# Surrogate-model predictions (not simulated directly)

At the ML-r²SCAN with HSE06 band edges level, the NbCrN/α-Ga₂O₃(0001) metal-semiconductor junction (remark: this method failed a lab check) shows a ΦBn of 0.49 eV. At the ML model of the study of a defect (r²SCAN, against HSE06's band edges) level, Na in an interstitial position (Naᵢ) in AlP (aluminum monophosphide) (space group F4̄3m) (remark: further charges may be stable) shows a defect formation energy E_f (EF at midgap, most favorable chemical potentials) of 1.16 eV. According to ML-HSE06 with spin-orbit coupling, Sb₂AsS₂ (space group C2/m) has an estimated VBM–CBM gap of 0.45 eV. At the ML-r2SCAN level, the Pd₂Si/InAs(001) metal-semiconductor junction shows a specific interfacial energy of 0.91 J/m². At the ML-r²SCAN+rVV10 level, a-Ge₃₂Sb₅Se₁₉Te₄₄ (remark: a learned potential made the glass) shows a ΔE_form of -0.02 eV/atom. At the ML-r²SCAN+rVV10 level, the (112̄2) surface of TiSiO₄ (titanium orthosilicate) (space group P3m1) shows an E_surf of 0.99 J/m². At the ML-r2SCAN level, Au with Hf in solid solution (450 K) shows a Gibbs free energy of grain boundary segregation of -0.19 eV. At the ML-HSE06+SOC level, an In₀.₅Ga₀.₅As₀.₃₁₂₅P₀.₆₈₇₅/Ga₀.₃₁₂₅Al₀.₆₈₇₅P heterostructure on a (001) GaP substrate (remark: this method failed a lab check) shows a valence band step from the second layer to the first layer of 0.86 eV. At the ML-r2SCAN level, the (100) surface of Sr₄YMgAl₂In₂ (space group C2/m) shows an E_surf of 0.59 J/m². According to ML-r2SCAN, a dilute Cr dopant in fcc aluminium has an enthalpy of dissolution of the solute from its elemental form of -0.38 eV. At the ML-r²SCAN+rVV10 with HSE06 band edges level, the cubic ZnS(110)/CuGaSe₂(101) interface shows a valence band step from the substrate to the film of -1.20 eV. According to ML-HSE06, the (111) surface of La₂Sn₂O₇ (lanthanum stannate) (space group C2/m) (from the bulk band edges) has an IP of 6.90 eV. At the ML-r²SCAN+rVV10 level, P2/c ZnWO4(010) on I41/a ZrGeO4(001) (remark: this method failed a lab check) shows an interface separation energy of 1.51 J/m². According to ML-r²SCAN+rVV10, La₄O₄Se₃(110) on CuGaSe₂(110) (remark: this method failed a lab check) has an interface separation energy of 0.92 J/m². According to ML-r2SCAN, Tl4PbO4 (space group P42/n) has an electronic part of the relative permittivity at the r²SCAN level of 6.71. According to ML-r²SCAN on a learned potential's paths, Ra diffusion via vacancies in Ra₂BiScO₆ (space group Fm3̄m) (ion charge: 2, path: the easiest) has an activation energy for migration of 4.02 eV.